Machine-learning estimates, not calculations

With ML-r²SCAN+rVV10, we obtain for TiGe$_2$ (111) on top of AlB$_2$ (0001) a W$_{sep}$ of 1.9 J/m².